According to ML-r2SCAN+rVV10 with HSE06 band edges, the L12 Ni3Si (111)/rhombohedral Bi2Te2Se (0001) interface (remark: this method failed a lab check) has an n-type SBH of -0.79 eV.